README: all listed values are machine-learned estimates of what the stated method would give and should not be cited as calculations or measurements. Some random noise has been added.

The segregation energy that ML-estimated r2SCAN assigns to the As-on-Si substitution sitting between the amorphous ScTaO4 film and the Si(001) surface (remark: an idealized interface; a learned potential made the glass) is about -0.44 eV.
What does ML-estimated r2SCAN give for the bulk-to-interface segregation energy of YGe (CrB type) on Si(111) with C at an interstitial site at the interface (remark: an idealized interface)? about -2.1 eV.
For interstitial Cr at the amorphous Dy0.9Si0.1O1.55/SiGe(001) interface (remark: an idealized interface; a learned potential made the glass), ML-estimated r2SCAN gives the segregation energy (final minus initial energy as the dopant leaves the semiconductor interior for the best interface site) as -7.0 eV.
The ML-estimated r2SCAN prediction for the interface segregation energy of B on the Ge sublattice at the plane of contact between VRh3 and Ge(001) (remark: an idealized interface) is about -0.56 eV.
The ML-estimated r2SCAN bulk-to-interface segregation energy for substitutional As at the Si(110) face beneath a layer of Ni3B (remark: an idealized interface) is -0.57 eV.
What does ML-estimated r2SCAN give for the bulk-to-interface transfer energy (dopant energy at the best interface site minus that in the semiconductor) of O at an interstitial site at the junction of LaSn3 and Si(110) (remark: an idealized interface)? -1.5 eV.
Applied to an extra Ag atom between lattice sites at the interface between Ba and Si(001) (remark: an idealized interface), ML-estimated r2SCAN gives the segregation energy as about -3.6 eV.
Estimated minimum segregation energy (interface minus semiconductor interior, at the most favourable site) for Y on Ge(111) with Se on a host lattice site at the interface (remark: an idealized interface) (ML-estimated r2SCAN): -3.8 eV.
We report the ML-estimated r2SCAN dopant segregation energy for amorphous Ca0.8Ge0.2O1.2 on SiGe(001) with substitutional P on the Si site at the interface (remark: an idealized interface; a learned potential made the glass) as about -0.6 eV.
